At the ML-HSE06+SOC level, the In0.25Ga0.75As0.1875Sb0.8125/Al0.6875Ga0.3125As0.875P0.125 interface grown on GaSb(110) (remark: this method failed a lab check) shows a valence-band edge of In0.25Ga0.75As0.1875Sb0.8125 above that of Al0.6875Ga0.3125As0.875P0.125 of 0.64 eV.

At the ML-r²SCAN level, V3Y on amorphous Al2O3 (remark: a learned potential made the glass) shows an unrelaxed interfacial separation energy per unit area of 3.27 J m-2.

At the ML-HSE06+SOC level, the Al0.0625Ga0.9375As0.3125P0.6875/In0.0625Al0.9375As0.0625P0.9375 interface grown on GaAs(001) (remark: this method failed a lab check) shows a conduction-band edge of In0.0625Al0.9375As0.0625P0.9375 above that of Al0.0625Ga0.9375As0.3125P0.6875 of -0.40 eV.

At the ML-HSE06+SOC level, the In0.3125Ga0.6875As0.75P0.25/Al0.25Ga0.75As0.5625Sb0.4375 interface grown on GaAs(001) (remark: this method failed a lab check) shows a valence-band edge of In0.3125Ga0.6875As0.75P0.25 above that of Al0.25Ga0.75As0.5625Sb0.4375 of -0.49 eV.

At the ML-r²SCAN level, the (0001) face of Y5Si3N [P63/mcm] shows a specific surface energy of 1.26 J m-2.

At the ML-r2SCAN+rVV10 with HSE06 band edges level, single-layer MoSSe (Se side down) on a rhodium(100) electrode (remark: this method failed a lab check) shows an Ec − EF at the interface of 1.04 eV.

At the ML-r²SCAN level, melt-quenched amorphous Zn0.55Ge0.23Sn0.22O1.45 (remark: a learned potential made the glass) shows a total dielectric constant (electronic + ionic) of 12.6.

At the ML-r2SCAN+U level, CsCuNiF6 [R-3c] shows a modulus of rigidity of 29.2 GPa.